formula; space group; method; formation energy [eV/atom]
Cs2NbAl2Zn2P3O16; No. 2; ML-r2SCAN meta-GGA; -2.63
Zr4PtSn8 intermetallic; No. 63; ML-r2SCAN meta-GGA; -0.43
Sc6Zn7Fe6Pd8Rh; No. 6; ML-r2SCAN meta-GGA; -0.49
vanadium tungsten carbide VWC4; No. 60; ML-r2SCAN+U+rVV10; -0.05
Zn2MnGeO6; No. 74; ML-r2SCAN+U+rVV10; -1.80
La2ZnIn3; Pmm2; ML-r2SCAN meta-GGA; -0.61
Sr5Mg3Te6Se2; No. 164; ML-r2SCAN meta-GGA; -1.75
ZnGaInAs2S; No. 44; ML-HSE06 hybrid DFT; -0.53